Estimates for ideal, clean interfaces

Formula; Functional; Remark; Separation work [J m-2]
Ibam SiSe2(100) on Cm ScAl3N4(010) [wurtzite (11-20)]; ML-predicted r2SCAN+rVV10; -; 0.41
I4/m Hf5Te4(110) on I4/mmm Tb2O2Te(102); ML-predicted r2SCAN+rVV10; this method failed a lab check: work of separation; 1.14
monoclinic Nb2Se(100)/trigonal TiTe2(0001) junction; ML-predicted r2SCAN+rVV10; -; 0.85
FeB-type ZrGe(001)/M-NdNbO4(22-1) junction; ML-predicted r2SCAN+rVV10; this method failed a lab check: work of separation; 1.49
cubic TmAu(111)/cubic Na2Se(111) junction; ML-predicted r2SCAN+rVV10; this method failed a lab check: work of separation; 1.07
tetragonal InBi(001)/orthorhombic Ir2Si(100) junction; ML-predicted r2SCAN+rVV10; -; 2.55
TiSi2(010) (Cmcm)/HfO2(001) (Pbca) junction; ML-predicted r2SCAN+rVV10; this method failed a lab check: work of separation; 2.22
Cmcm YSi(010) on Pbcn Mo2C(111); ML-predicted r2SCAN+rVV10; -; 2.93